# Estimates from a network trained on simulations for possibly hypothetical materials

- Rh(001) on LaGaO3(100) (orthorhombic perovskite structure): ML-r²SCAN+rVV10 with HSE06 band edges n-type Schottky barrier height 2.38 eV
- amorphous Al47Hf47Si6 oxide: ML-r²SCAN+rVV10 (remark: a learned potential made the glass) Young's modulus 148 GPa
- CsGe2Pu5Si9Th6Zn2 (P-6m2, #187): ML-r2SCAN shear modulus 40.1 GPa
- amorphous SiO2-Al2O3-MgO-B2O3 (25.5 mol% MgO, 17 mol% Al2O3 and 4.2 mol% B2O3, balance SiO2): ML-r2SCAN (remark: a learned potential made the glass) dielectric constant κ (static) 6.09